crystal	symmetry	system	functional	remark	result
ZnMgB$_{24}$CN$_3$	P2$_1$/c	point defect Si$_\text{C}$	an ML model of the study of a defect (r2SCAN, against HSE06's band edges)	further charges may be stable	E$_f$(defect) at E$_F$ = (E$_V$ + E$_C$)/2 for the most favorable chemical potentials 2.63 eV
crystalline NbAlN2 on amorphous HfO2	-	-	ML-r²SCAN	a learned potential made the glass	rigid work of separation 2.95 J/m^2
Au(111)/shcherbinaite-structured V$_2$O$_5$(001) interface	-	-	ML-r2SCAN+rVV10 with HSE06 band edges	-	electron injection barrier 0.55 eV
ZrHf$_3$S$_8$	R-3m	point defect H$_\text{i}$	ML-r2SCAN+rVV10 with HSE06 band edges	further charges may be stable	E(0/-1) - E$_{VBM}$ 1.67 eV
MnVFe3N5	P63mc	(11-20) surface	ML-r²SCAN	-	work function Φ 4.27 eV
Al(001)/Sr-terminated orthorhombic perovskite-structured SrHfO$_3$(010) interface	-	-	ML-r2SCAN+rVV10 with HSE06 band edges	-	electron injection barrier 1.44 eV
Ag$_2$SrBaTe$_2$F$_2$	P4mm	point defect Cl$_\text{F}$, in the growth that favours it most	ML-r2SCAN with HSE06 band edges	further charges may be stable	formation energy with the Fermi level at midgap 1.59 eV
Nb$_3$Be/a-HfO$_2$ gate stack, interfacial oxygen 2 nm⁻²	-	-	ML-r²SCAN	a learned potential made the glass; this method failed a lab check	EWF 3.83 eV
Pr2Sm4CuPt3Au2	P2_1/m, No. 11	-	ML-r²SCAN	-	plasma energy ħω_p 2.72 eV
amorphous Ta21.2Si8.6O70.2	-	-	an ML model of a learned potential	-	volumetric mass density 5.33 g/cc
Be$_2$SrN$_2$	I4/mcm	point defect Ga$_\text{N}$	ML-r2SCAN with HSE06 band edges	further charges may be stable	E(0/-1) - E$_{VBM}$ 2.57 eV
Zr$_6$Al$_7$Cu$_{17}$H$_2$Pd$_3$	P6$_3$/mmc	-	ML-r²SCAN	-	K$_0$ 150 GPa
SnRh$_4$Co$_2$Zr$_4$(10-1) slab	P2/m	-	ML-r²SCAN	-	specific surface energy 1.85 J/m^2
P63mc GaN(10-10) on C2/m MnPS3(001)	-	-	ML-r2SCAN+rVV10 with HSE06 band edges	-	VBO (GaN relative to MnPS$_3$) 0.50 eV
bilayer YAgP2Se6	-	-	ML-r2SCAN+rVV10	this method failed a lab check	interfacial work of separation 0.249 J/m^2
Ca$_2$VN$_2$(001) slab	Pbcn	-	ML-r2SCAN+U	-	valence band maximum below the vacuum level 2.56 eV
Cu$_3$Au(111)/Ga$_2$O$_3$(100) (β-gallia type) interface	-	-	ML-r2SCAN+rVV10	this method failed a lab check	ideal work of separation (W$_{sep}$) 0.75 J/m^2
rhombohedral Ga$_2$O$_3$(01-12) covered by cubic Ir(111)	-	-	ML-r2SCAN+rVV10 with HSE06 band edges	this method failed a lab check	electron injection barrier 1.54 eV
InZnLaSe$_3$	P2$_1$/m	-	ML-r2SCAN+rVV10	-	K$_0$ 34.2 GPa
GeHfO$_4$	P2/c	at 300 K	ML-r2SCAN+U	-	lattice contribution to thermal conductivity in the isotopically pure limit 10.2 W/(m·K)
Bi$_3$Lu$_3$Sr$_2$Ba$_4$O$_{18}$	Cm	-	ML-r²SCAN	without LO-TO splitting	highest optical phonon frequency at Γ 698 cm^-1
Fe2MoAl	P-1	(210) surface	ML-RPBE	-	RPBE adsorption energy of S -2.22 eV
NaLu2AgO4	P-3m1	-	ML-r2SCAN+rVV10	-	hole effective mass 2.48 m_e
amorphous Si44Ni27B15Ca14 oxide	-	-	ML-r²SCAN	a learned potential made the glass	total dielectric constant (electronic + ionic) 6.61
ZnPtRuHf(110) slab	F-43m	-	ML-RPBE	-	RPBE adsorption energy of H -0.66 eV
LiAg5Si3	P63/mcm	-	ML-r²SCAN	-	estimated bandgap 0.00 eV
Mg17Al11Pb	Cm	-	ML-r²SCAN	-	formation energy 0.00 eV/atom
OGeTe$_2$ bilayer	-	-	ML-r2SCAN+rVV10	this method failed a lab check	interfacial work of separation 0.333 J/m^2
film of rhombohedral KLaTe$_2$(01-12) on triclinic Ca$_2$V$_2$O$_7$(101)	-	-	ML-r2SCAN+rVV10	this method failed a lab check	separation work 0.61 J/m^2
BaLaNiNbO6	P1	-	ML-r2SCAN+U	-	shear modulus 71 GPa
amorphous hafnium strontium silicon oxynitride (Hf$_{0.71}$Sr$_{0.19}$Si$_{0.1}$O$_{0.886}$N$_{0.616}$)	-	-	ML-r2SCAN with HSE06's shift	a learned potential made the glass; this method failed a lab check	estimated Tauc optical gap 3.56 eV
amorphous Te$_{0.66}$Ge$_{0.17}$As$_{0.17}$	-	-	ML-r2SCAN+rVV10	a learned potential made the glass	E-modulus 19.7 GPa